Approximate values from a learned model for real and hypothetical materials:

Calculations on an ordered Hf₂.₅Ti₀.₅N₂(100) slab (C2/m) with ML-r2SCAN yield a surface energy of 1.76 J/m².

With ML-r2SCAN, we obtain for the (100) surface of ZrCoAl (Imma) a surface energy of 2.09 J/m².

Calculations on a Ti₂DyNaO₆(121) slab (Imm2) with ML-r2SCAN+U yield a surface energy of 1.22 J/m².

Calculations on a Sn₂FeLiSe₆(130) slab (Cc) with ML-r2SCAN yield a surface energy of 0.30 J/m².

With ML-r2SCAN+rVV10, we obtain for a Bi₃Zr₂Sc₃(11-22) slab (P6₃/mcm) a surface energy of 1.24 J/m².

With ML-r2SCAN, we obtain for the (110) surface of MgGa2SiP4 (I-42m) a surface energy of 0.90 J/m².

With ML-r2SCAN, we obtain for an OsSrRa₂O₆(110) slab (I4/m) a surface energy of 0.90 J/m².

Calculations on a Pd₈Ir₃Sc₂Y₁₁La₆(110) slab (Cmmm) with ML-r2SCAN yield a surface energy of 1.03 J/m².

With ML-r2SCAN, we obtain for an Ag₃SbO₄(010) slab (Pmn2₁) a surface energy of 0.42 J/m².

Calculations on a RhFeGaZr₃(110) slab (P4/nmm) with ML-r2SCAN yield a surface energy of 1.68 J/m².

With ML-r2SCAN+rVV10, we obtain for a SbAs₄SeS₄(10-10) slab (P6₃/m) a surface energy of 0.19 J/m².

With ML-r2SCAN, we obtain for the (010) surface of CsLiEu2O4 (Cmcm) a surface energy of 0.43 J/m².